Machine-learning estimates, not calculations

polar orthorhombic HfO₂ (Pca2₁, orthorhombic), N-In pair (N_O–In_Hf) by surrogate HSE06 -> complex binding energy for n-type limit, EF = Ec (positive = bound) -0.18 eV
m-ZrO₂, In-Fe pair (In_Zr–Fe_Zr) by surrogate HSE06 -> complex binding energy for neutral defects (positive = bound) 0.68 eV
alpha-GaN, Li-W pair (Liᵢ–W_Ga) by ML-predicted HSE06 -> complex binding energy for (W_Ga-Liᵢ)⁺³ from W_Ga⁺² + Liᵢ⁺¹ (positive = bound) -0.83 eV
α-Al₂O₃ (R3̄c, rhombohedral), vacancy-Se pair (V_Al–Se_O) by ML-estimated HSE06 -> complex binding energy for neutral defects (positive = bound) 5.23 eV
bixbyite In₂O₃ (Ia3̄, cubic), Cu-Mg pair (Cuᵢ–Mg_In) by ML-predicted HSE06 -> complex binding energy for (Mg_In-Cuᵢ)⁺¹ from Mg_In⁻¹ + Cuᵢ⁺² (positive = bound) 1.36 eV
α-quartz SiO₂ (P3₂21, trigonal), Li-Nb pair (Liᵢ–Nb_Si) by ML-predicted HSE06 -> complex binding energy for neutral defects (positive = bound) 3.11 eV
4H-SiC (P6₃mc, hexagonal), In-Cr pair (In_C–Cr_C) by ML-HSE06 -> complex binding energy for (Cr_C-In_C)⁺¹ from Cr_C⁺¹ + In_C⁰ (positive = bound) 1.16 eV
diamond-cubic Ge (Fd-3m), S on Ge's site next to Te on Ge's site by ML-predicted HSE06 -> complex binding energy for p-type limit, EF = Ev (positive = bound) 0.72 eV
CaF₂ (Fm3̄m, cubic), Si-Ga pair (Si_F–Ga_F) by estimated HSE06 -> complex binding energy for (Ga_F-Si_F)⁺¹ from Ga_F⁰ + Si_F⁺¹ (positive = bound) 4.75 eV
diamond (C), Li-Zn pair (Liᵢ–Zn_C) by ML-HSE06 -> complex binding energy for EF = Ev + Eg/2 (positive = bound) 3.87 eV
zinc-blende GaAs (F-43m), Sn on Ga's site next to interstitial Mn by ML-HSE06 -> complex binding energy for n-type limit, EF = Ec (positive = bound) 0.13 eV
cubic BN, Sn-S pair (Sn_B–S_N) by estimated HSE06 -> complex binding energy for n-type limit, EF = Ec (positive = bound) 1.36 eV
InGaZnO₄ (P2/m, monoclinic), Si-P pair (Si_Ga–P_Ga), alloy with ordered site occupancy by ML-HSE06 -> complex binding energy for n-type limit, EF = Ec (positive = bound) 0.25 eV
rutile SnO2 (P42/mnm), Ca on Sn's site next to In on Sn's site by surrogate HSE06 -> complex binding energy for (Ca_Sn-In_Sn)⁻¹ from Ca_Sn⁰ + In_Sn⁻¹ (positive = bound) 0.51 eV
diamond cubic Si (Fd-3m), Mo on Si's site next to Zr on Si's site by ML-HSE06 -> complex binding energy for (Mo_Si-Zr_Si)⁺¹ from Mo_Si⁺¹ + Zr_Si⁰ (positive = bound) 0.39 eV
rock-salt MgO, S-N pair (S_O–N_O) by ML-predicted HSE06 -> complex binding energy for neutral defects (positive = bound) 0.31 eV
monoclinic Ga₂O₃, Be-In pair (Beᵢ–In_Ga) by surrogate HSE06 -> complex binding energy for EF = Ev + Eg/2 (positive = bound) 0.02 eV